orthorhombic SnBe$_2$Te$_3$ in Cmc2$_1$, V$_{Sn}$ by ML-r2SCAN+rVV10 with HSE06 band edges (remark: further charges may be stable) → (0/-) acceptor level above the valence band 0.03 eV
ZnAl$_2$O$_4$ (001)/CuPd (110) interface by ML-r2SCAN+rVV10 (remark: this method failed a lab check) → ideal work of separation (W$_{sep}$) 1.09 J/m^2
Ru in P63/mmc, dilute Cr solute by ML-r2SCAN → dissolution energy from the elemental solute 0.19 eV
SrAl2Te4 in P4/nbm, Sr vacancy, in the growth that favours it most by ML-r2SCAN+rVV10 with HSE06 band edges (remark: further charges may be stable) → midgap formation energy 0.90 eV
S3O2 in R-3m by ML-r2SCAN → formation energy -0.37 eV per atom
hexagonal As (arsenic) in P6$_3$/mmc, Ir at infinite dilution by ML-r2SCAN+rVV10 → dissolution energy from the elemental solute 0.56 eV
CeTh3O8 in P4/mmm by ML-r2SCAN → hole eff. mass 1.50 m0
Ta4Ti2C5 in C2/m by ML-r2SCAN, from the Fermi surface → directionally averaged Drude plasma energy 3.79 eV
Ga$_{0.55}$Ta$_{0.23}$Si$_{0.22}$O$_{1.84}$ glass by ML-HSE06 (remark: a learned potential made the glass) → estimated E$_{gap}$ (incl. tail states) 4.84 eV
Er3RhIn3 in C2/m, neutral In vacancy, In-rich by ML-r2SCAN → formation energy 1.87 eV
Rb2HfF6 in P-31m by ML-r2SCAN → static dielectric constant 6.18
orthorhombic ZnAsPt$_5$Rh in Cmmm by ML-r2SCAN → bulk modulus K 224 GPa
amorphous Ge9Sb9Se36S46 by ML-HSE06 (remark: a learned potential made the glass) → estimated electronic band gap ignoring tail states 2.33 eV
tetragonal AgAlGeTe$_4$ in I$\bar{4}$, at 300 K by ML-r2SCAN+rVV10 → isotopically pure lattice thermal conductivity 2.40 W/m·K
La$_2$SiO$_5$ ($\bar{1}$01)/Ru (0001) interface by ML-r2SCAN+rVV10 with HSE06 band edges → electron Schottky barrier 2.82 eV
monoclinic Sn$_{12}$Pb$_{11}$TeO$_{48}$ in P2/m by ML-r2SCAN, without spin-orbit coupling, averaged at 300 K, over all directions → mean hole effective mass m$_h$* 2.60 m0
Y$_2$In on top of Si (001), with Mo segregation by ML-r2SCAN → γ$_{int}$ -0.14 J/m^2
monoclinic CaYGa$_3$O$_7$ in P2/c, V$_{O}$ by ML-DD-RSH-CAM (remark: further charges may be stable) → (+/0) donor level above the valence band 4.15 eV
Mg3ZnO4 in Cm, V on Mg's site by ML-DD-RSH-CAM (remark: further charges may be stable) → (+/0) donor level above the valence band 5.30 eV
monolayer MoSe2 on 1T-TaS2 by ML-r2SCAN+rVV10 → unrelaxed work of adhesion 0.34 J/m^2
orthorhombic CsSrAlGa$_2$Te$_6$ in I222, at 300 K by ML-r2SCAN+rVV10 → isotopically pure lattice thermal conductivity 0.66 W/m·K
CdSn2TeS2 in Cmm2 by ML-r2SCAN → static dielectric constant 37.0
Li (111) grown on Sb (0001) by ML-r2SCAN+rVV10 (remark: this method failed a lab check) → separation work 1.26 J/m^2
W$_2$C (010) grown on TlSe (110) by ML-r2SCAN+rVV10 (remark: this method failed a lab check) → separation work 2.19 J/m^2
trigonal SnZnO$_3$ in P$\bar{3}$1c by ML-r2SCAN+rVV10 (remark: without LO-TO splitting) → highest-frequency Γ mode without LO–TO splitting 659 1/cm
cubic CaYAgGe(100) surface in F$\bar{4}$3m by ML-r2SCAN → work function Φ 3.27 eV
orthorhombic BaBiSe$_3$ in P2$_1$2$_1$2$_1$ by ML-r2SCAN+rVV10 → hole eff. mass 1.15 m0
ScTaO3S in Cm by ML-r2SCAN+rVV10 → elastic shear modulus 62 GPa
monoclinic CsKMg$_8$P$_6$ in P2$_1$/c by ML-r2SCAN and r2SCAN+rVV10 → static dielectric constant 13.5
monolayer GaTe on a VS$_2$ electrode by ML-r2SCAN+rVV10 with HSE06 band edges (remark: this method failed a lab check) → electron Schottky barrier 1.61 eV
amorphous Zr51Hf27Ti22 oxide by ML-r2SCAN (remark: a learned potential made the glass) → total dielectric constant (electronic + ionic) 23.3
orthorhombic SnCdTe$_2$ in Pbcm, at 300 K by ML-r2SCAN+rVV10 → isotopically pure lattice thermal conductivity 0.67 W/m·K